Estimates for ideal, clean interfaces

| compound | theory | remark | work of separation [J/m²] |
|---|---|---|---|
| hexagonal BaAg$_5$ (10$\bar{1}$0)/cubic TbZn (100) junction | ML-r2SCAN+rVV10 | - | 2.18 |
| Sc (0001) on OsO$_2$ (110) | ML-r2SCAN+rVV10 | this method has passed no lab check, and failed one on pairs that react | 5.63 |
| R-3c LaAlO3(10-14) on F-43m AlP(110) | ML-r2SCAN+rVV10 | - | 2.45 |
| rhombohedral CaPtF$_6$ (01$\bar{1}$2)/tetragonal LaOF (100) junction | ML-r2SCAN+rVV10 | - | 0.69 |
| monoclinic Sr$_2$Ru$_3$O$_{10}$ (100)/cubic BaMoO$_3$ (111) junction | ML-r2SCAN+rVV10 | - | 3.21 |
| cubic PbSe (110)/cubic Cs$_2$GeF$_6$ (111) junction | ML-r2SCAN+rVV10 | - | 0.2 |
| Pm-3m YB6(111) on P-6m2 NbN(10-10) | ML-r2SCAN+rVV10 | - | 1.94 |
| W (100) [Im$\bar{3}$m]/tetragonal TiAlN$_2$ (110) [rock salt (100)] junction | ML-r2SCAN+rVV10 | - | 3.31 |
| orthorhombic CrB (010)/hexagonal MnTe (0001) junction | ML-r2SCAN+rVV10 | this method failed a lab check: work of separation | 1.81 |
| Sb (0001) on zinc blende-structured BN (110) | ML-r2SCAN+rVV10 | this method failed its lab check | 0.46 |
| cubic TmIn$_3$ (111)/cubic Ta (100) junction | ML-r2SCAN+rVV10 | - | 2.84 |
| P-3m1 PtTe2(0001) on P4/mmm NbIr(110) | ML-r2SCAN+rVV10 | - | 2.13 |
| cubic Fe$_3$Si (100)/cubic TaN (100) junction | ML-r2SCAN+rVV10 | - | 3.27 |
| tetragonal FePt (001)/orthorhombic Bi$_2$MoO$_6$ (100) junction | ML-r2SCAN+rVV10 | this method failed a lab check: work of separation | 1.96 |
| cubic SrTl (111)/hexagonal NbB$_2$ (0001) junction | ML-r2SCAN+rVV10 | - | 2.51 |
| P21/c MoO2(010) on Fm-3m DyH2(111) | ML-r2SCAN+rVV10 | - | 2.75 |
| rhombohedral BaTiO$_3$ (11$\bar{2}$0)/orthorhombic YScO$_3$ (001) junction | ML-r2SCAN+rVV10 | - | 2.72 |
| orthorhombic FeAl$_6$ (100)/orthorhombic BaAu$_2$P$_4$ (001) junction | ML-r2SCAN+rVV10 | this method failed a lab check: work of separation | 1.96 |
| Pnnm PtGe2(110) on Ibam SiSe2(010) | ML-r2SCAN+rVV10 | this method failed a lab check: work of separation | 0.23 |
| P63/mmc Nb2GaC(0001) on Fm-3m Pt(111) | ML-r2SCAN+rVV10 | - | 6.01 |
| P6/mmm YGa2(11-20) on P21/m Nb2Se3(10-1) | ML-r2SCAN+rVV10 | - | 0.85 |
| cubic YZn (111)/orthorhombic Ti$_3$B$_4$ (001) junction | ML-r2SCAN+rVV10 | - | 2.55 |
| hexagonal Ti$_3$AlC$_2$ (0001)/hexagonal La (0001) junction | ML-r2SCAN+rVV10 | - | 2.56 |
| orthorhombic BaSiO$_3$ (001)/orthorhombic RuAs$_2$ (010) junction | ML-r2SCAN+rVV10 | - | 0.48 |
| hexagonal Ti (0001)/orthorhombic Cu$_3$Ge (100) junction | ML-r2SCAN+rVV10 | - | 3.79 |
| cubic PdGa (100)/tetragonal WSi$_2$ (001) junction | ML-r2SCAN+rVV10 | - | 2.8 |
| tetragonal V$_8$N (100)/monoclinic TaSe$_3$ (001) junction | ML-r2SCAN+rVV10 | - | 3.12 |
| P42/mnm CoGa3(001) on Fm-3m Ir(100) | ML-r2SCAN+rVV10 | - | 4.89 |
| monoclinic BiVO$_4$ (010)/rhombohedral Cr$_2$O$_3$ (01$\bar{1}$2) junction | ML-r2SCAN+rVV10 | - | 1.78 |
| W (110) on PtSi (011) | ML-r2SCAN+rVV10 | this method has passed no lab check, and failed one on pairs that react | 3.83 |
| hexagonal NbGe$_2$ (10$\bar{1}$0)/tetragonal SnO$_2$ (110) junction | ML-r2SCAN+rVV10 | this method failed a lab check: work of separation | 2.04 |
| orthorhombic Ni$_2$Si (101)/tetragonal TaAs (001) junction | ML-r2SCAN+rVV10 | - | 4.67 |